Machine-learning estimates, not calculations

Task: estimate the surrogate r2SCAN+rVV10 result for magnesium telluride (101̄0) grown on lithium bromide (100).
Answer: work of separation W_sep 0.36 J/m2

Task: estimate the surrogate r2SCAN+rVV10 result for Ru₂Si(001) grown on nickel nitride (0001).
Answer: work of separation W_sep 4.23 J/m2

Task: estimate the surrogate r2SCAN+rVV10 result for molybdenum(110) grown on calcium sulfide (100) (remark: this method failed a lab check: work of separation).
Answer: work of separation W_sep 1.35 J/m2

Task: estimate the surrogate r2SCAN+rVV10 result for C2/m CuAl(001) on P6422 TaSi2(0001).
Answer: work of separation W_sep 3.29 J/m2

Q: What does surrogate r2SCAN+rVV10 give for thorium monotelluride (111) grown on lithium(111)?
A: The work of separation W_sep is 1.11 J/m2.

Task: estimate the surrogate r2SCAN+rVV10 result for TiRe(111) grown on silicon(100) (remark: this method failed a lab check: work of separation).
Answer: work of separation W_sep 5.26 J/m2

Q: What does surrogate r2SCAN+rVV10 give for iridium(100) grown on sodium(110)?
A: The work of separation W_sep is 1.98 J/m2.

Task: estimate the surrogate r2SCAN+rVV10 result for I41/amd TiO2(101) on P-3m1 Sm2O2S(0001).
Answer: work of separation W_sep 1.27 J/m2